# Approximate values from a learned model for possibly hypothetical materials (not simulated directly)

Crystal & Space group & Theory & Remark & Result \\
\hline
Ca₂N/H-terminated diamond (100) metal-semiconductor junction & - & ML-r2SCAN with HSE06 band edges & this method failed a lab check & electron barrier 3.75 eV \\
TiRh₃/4H-SiC (0001̄) metal-semiconductor junction & - & ML-r2SCAN meta-GGA & - & interface energy 0.76 J/m² \\
Na2In(CO3)F3 & Pbca & ML-r2SCAN meta-GGA & - & mean electron effective mass 0.67 electron masses \\
Ag₆Tb₃Sb₃S₂O₁₂ & P6₃/mmc, No. 194 & ML-HSE06 hybrid DFT & 4f levels left out & estimated band gap 1.59 eV \\